Machine-learning estimates, not calculations

Task: estimate the estimated HSE06 result for a complex of the N interstitial and a Si monovacancy in zinc-blende Si0.5Ge0.5 (an ordered alloy) (remark: shallow levels aren't counted).
Answer: trap level E_t − E_v (1−/2−) 0.98 eV

Q: What does ML-HSE06 give for a complex of a Zn-for-Ce substitution and a W-for-Ce substitution in ceria (CeO2) (remark: shallow levels aren't counted)?
A: The trap level E_t − E_v (2+/0) is 0.83 eV.